Compound  Space group  System  Functional  Remark  Result
W<sub>5</sub>Fe<sub>3</sub>  I4/mcm, no. 140  -  ML-r2SCAN, from the Fermi surface  -  mean plasma frequency 2.83 eV
glassy Ga<sub>10</sub>Sb<sub>12</sub>Se<sub>39</sub>S<sub>39</sub>  -  -  ML-r2SCAN+D3  a learned potential made the glass  formation energy -0.14 eV/atom
ScNiSn  F-43m, no. 216  tin–scandium anti-site defect pair, charge: 0  ML-r2SCAN meta-GGA  -  energy to exchange two nearby atoms 2.73 eV
Zr<sub>3</sub>CO<sub>4</sub>  C2/m, no. 12  -  ML-r2SCAN+rVV10  -  bulk modulus 171 GPa
Nb3Hf5As  C2  (20-1) surface  ML-RPBE  -  adsorption energy of H by RPBE -0.97 eV
Sc(0001) on rock salt-structured LiCl(110)  -  -  ML-r2SCAN+rVV10 with HSE06 band edges  -  electron barrier 2.26 eV
amorphous Sn47Si32Ba21 oxide  -  -  ML-r2SCAN meta-GGA  a learned potential made the glass  static dielectric constant 10.8
CuSn<sub>4</sub>  P3<sub>1</sub>21, no. 152  (10-12) surface  ML-r2SCAN meta-GGA  -  work function 4.24 eV
junction between InAs<sub>0.3125</sub>P<sub>0.6875</sub> and Hg<sub>0.125</sub>Mg<sub>0.875</sub>S grown on AlAs(110)  -  -  ML-HSE06 with spin–orbit coupling  this method failed a lab check  hole barrier from the first layer into the second 2.01 eV
Ti<sub>4</sub>Cr<sub>10</sub>MoWAu<sub>4</sub>  C2/m, no. 12  -  ML-r2SCAN meta-GGA  -  plasma frequency 2.24 eV
Cu<sub>3</sub>CdZr<sub>4</sub>O<sub>12</sub>  Im-3, no. 204  -  ML-r2SCAN and HSE06  -  static dielectric constant 71
RuO<sub>2</sub>(100) (P4<sub>2</sub>/mnm) deposited on NiO(100) (Fm-3m)  -  -  ML-r2SCAN+rVV10 with HSE06 band edges  this method failed a lab check  electron barrier 3.10 eV